{"compound": "Se4H8BrPTe2", "space_group": "#19", "method": "ML-r2SCAN+rVV10", "mean electron effective mass [m_e]": 1.0}